Crystal  Space group  Case  Theory  Formation energy of a close antisite pair [eV]
SnCuPdTi  F4̄3m, no. 216  tin–palladium anti-site defect pair, charge: 0  ML-r²SCAN  1.26
CuIn2Zr2O7F2  Pnma  In and Zr on each other's sites, charge: 0  ML-r²SCAN  0.68
HfTa3C3  I4132  C and Ta on each other's sites, charge: 0  ML-r²SCAN  12.74
Ru₂Se₃  R3̄m, no. 166  ruthenium–selenium anti-site defect pair, charge: 0  ML-r2SCAN+rVV10  3.56
NiNbHfP  P2₁/m, no. 11  niobium–nickel anti-site defect pair, charge: 0  ML-r²SCAN  3.08
Rh₃PtBi₃Sn₂  C2/m, no. 12  tin–rhodium anti-site defect pair, charge: 0  ML-r²SCAN  2.08
CuMo6Te6  C2/m  Cu and Mo on each other's sites, charge: 0  ML-r²SCAN  2.59
CuDyBaS₃  Cmcm, no. 63  barium–dysprosium anti-site defect pair, charge: 0  ML-r²SCAN  2.65
luzonite-type In₀.₂₅Ga₀.₇₅N  -  gallium–indium anti-site defect pair, charge: 0  ML-r²SCAN  -0.34
ordered Mg₃Ga₆As₄.₅P₃.₅  P1̄, no. 2  arsenic–gallium anti-site defect pair, charge: 0  ML-r2SCAN+rVV10  2.13
Li2Sc2Al3In5S16  Pna21  Li and In on each other's sites, charge: 0  ML-r²SCAN  0.62
Al₂ZnPd₅  Pbam, no. 55  palladium–zinc anti-site defect pair, charge: 0  ML-r²SCAN  1.12
W₄Y₂O₁₅  P2₁/c, no. 14  tungsten–yttrium anti-site defect pair, charge: 0  ML-r²SCAN  4.95
CdSe  F4̄3m, no. 216  cadmium–selenium anti-site defect pair, charge: 0  ML-r2SCAN+rVV10  5.24
TlRh₂Sc  Fm3̄m, no. 225  scandium–rhodium anti-site defect pair, charge: 0  ML-r²SCAN  2.85
Ni31Rh12  P321  Ni and Rh on each other's sites, charge: 0  ML-r²SCAN  -0.22
Pd₉Zr₂La  P4/mmm, no. 123  zirconium–palladium anti-site defect pair, charge: 0  ML-r²SCAN  2.14
TaTi2  Fd-3m  Ta and Ti on each other's sites, charge: 0  ML-r²SCAN  0.25
Ag₂PoI₄  I4/m, no. 87  silver–polonium anti-site defect pair, charge: 0  ML-r2SCAN+rVV10  1.07
Mg₄Ir  I4₁/acd, no. 142  iridium–magnesium anti-site defect pair, charge: 0  ML-r²SCAN  2.09
La2GaMo3C8  Pmm2  Ga and Mo on each other's sites, charge: 0  ML-r²SCAN  3.03
CuAs₂O₆  C2/m, no. 12  copper–arsenic anti-site defect pair, charge: 0  ML-r²SCAN  2.69
K2LiZnBr5  Cmc21  Li and Zn on each other's sites, charge: 0  ML-r2SCAN+rVV10  0.40
ZnSiO₃  Cm, no. 8  zinc–silicon anti-site defect pair, charge: 0  ML-r²SCAN  2.35
Zn₂SiS₂  Cm, no. 8  silicon–zinc anti-site defect pair, charge: 0  ML-r²SCAN  1.91
Y2Ti3O9  Pmc21  Ti and Y on each other's sites, charge: 0  ML-r²SCAN  1.94
Ti₂Bi₂O₇  P2₁, no. 4  bismuth–titanium anti-site defect pair, charge: 0  ML-r²SCAN  1.83
Al₂CoMn  P4/mmm, no. 123  cobalt–manganese anti-site defect pair, charge: 0  ML-r²SCAN  0.92
Re₃HfN₆  P6₃/mcm, no. 193  rhenium–hafnium anti-site defect pair, charge: 0  ML-r²SCAN  3.26
ordered Mg₀.₇₅Cd₀.₂₅O  Cm, no. 8  magnesium–cadmium anti-site defect pair, charge: 0  ML-r²SCAN  -0.25
RhZr24O47  P1  O and Zr on each other's sites, charge: 0  ML-r²SCAN  7.59
PaGaF₆  Fm3̄m, no. 225  gallium–protactinium anti-site defect pair, charge: 0  ML-r²SCAN  2.56